Estimates for ideal, clean interfaces

According to surrogate r2SCAN+rVV10, a film of orthorhombic W2C(010) on hexagonal NbB2(0001) has a work per unit area to separate the interface into two free surfaces of 5.55 J/m2.
According to surrogate r2SCAN+rVV10, a film of cubic Cu3Au(111) on ε-ZnO2H2(001) (remark: this method failed a lab check: work of separation) has a work per unit area to separate the interface into two free surfaces of 1.19 J/m2.
According to surrogate r2SCAN+rVV10, Fm-3m Fe3Al(110) on P63/mmc Hf(10-11) has a work per unit area to separate the interface into two free surfaces of 3.91 J/m2.
According to surrogate r2SCAN+rVV10, P-62m Pt2Ge(10-10) on I4/mcm Ta5Si3(110) has a work per unit area to separate the interface into two free surfaces of 4.99 J/m2.
According to surrogate r2SCAN+rVV10, a film of rhombohedral Ge4As2Te7(0001) on cubic Li3Sb(111) has a work per unit area to separate the interface into two free surfaces of 0.51 J/m2.
At the surrogate r2SCAN+rVV10 level, a film of rutile RuO2(110) on trigonal BaMg2As2(0001) (remark: this method failed a lab check: work of separation) shows a work per unit area to separate the interface into two free surfaces of 1.77 J/m2.
According to surrogate r2SCAN+rVV10, a film of tetragonal NbAs(101) on orthorhombic InI(001) (remark: this method failed a lab check: work of separation) has a work per unit area to separate the interface into two free surfaces of 1.03 J/m2.
At the surrogate r2SCAN+rVV10 level, a film of trigonal ThCu2P2(10-11) on hexagonal MgTe(11-20) shows a work per unit area to separate the interface into two free surfaces of 0.44 J/m2.
At the surrogate r2SCAN+rVV10 level, a film of antiperovskite K3AuO(110) on fergusonite NdNbO4(010) shows a work per unit area to separate the interface into two free surfaces of 0.59 J/m2.
According to surrogate r2SCAN+rVV10, a film of orthorhombic V6Si5(011) on trigonal MgI2(0001) (remark: this method failed a lab check: work of separation) has a work per unit area to separate the interface into two free surfaces of 0.42 J/m2.
According to surrogate r2SCAN+rVV10, a film of orthorhombic Cu2GeTe3(010) on tetragonal V8N(100) has a work per unit area to separate the interface into two free surfaces of 2.61 J/m2.
At the surrogate r2SCAN+rVV10 level, P6/mmm BaAg5(0001) on Pnma SrIn2O4(100) (remark: this method failed a lab check: work of separation) shows a work per unit area to separate the interface into two free surfaces of 2.08 J/m2.
According to surrogate r2SCAN+rVV10, a film of C15 LuIr2(111) on hexagonal Co(0001) has a work per unit area to separate the interface into two free surfaces of 3.81 J/m2.
At the surrogate r2SCAN+rVV10 level, a film of cubic ErNiSb(110) on antiperovskite K3AuO(110) shows a work per unit area to separate the interface into two free surfaces of 0.82 J/m2.
According to surrogate r2SCAN+rVV10, P63mc MoN(11-20) on C2/m Pt3Si(11-1) has a work per unit area to separate the interface into two free surfaces of 3.74 J/m2.
According to surrogate r2SCAN+rVV10, a film of orthorhombic PtGe(001) on orthorhombic IrSi(011) has a work per unit area to separate the interface into two free surfaces of 2.51 J/m2.